Surrogate-model predictions

Q: What does ML-predicted hybrid DFT (HSE06) give for the Br-Nb pair (Br_O–Nb_Al) in alpha-Al2O3?
A: The E_bind (positive = bound) for (Br_O-Nb_Al)²⁺ from Br_O⁺ + Nb_Al⁺ is -0.19 eV.

Task: estimate the ML-estimated hybrid DFT (HSE06) result for the O-Cr pair (O_C–Cr_i) in 4H-SiC (remark: shallow levels aren't counted).
Answer: (3+/2+) CTL above the VBM 0.46 eV

Task: estimate the estimated hybrid DFT (HSE06) result for the P-H pair (P_O–H_i) in monoclinic HfO2 (remark: shallow levels aren't counted).
Answer: (6+/4+) CTL above the VBM 1.65 eV